Machine-learning estimates, not calculations

Q: What does ML-estimated r2SCAN+rVV10 give for a TaIr$_{3}$(111)/Cd(0001) stack?
A: The work of separation is 2.65 J/m².

Q: What does ML-estimated r2SCAN+rVV10 give for a t-ZrO$_{2}$(001)/InAs(110) stack?
A: The work of separation is 0.58 J/m².

Task: estimate the ML-estimated r2SCAN+rVV10 result for a HfMo$_{2}$(100)/Cr$_{3}$C$_{2}$(001) stack.
Answer: work of separation 5.24 J/m²

Q: What does ML-estimated r2SCAN+rVV10 give for a TaSi$_{2}$(10$\bar{1}$0)/SnO$_{2}$(100) stack (remark: this method failed a lab check: work of separation)?
A: The work of separation is 3.05 J/m².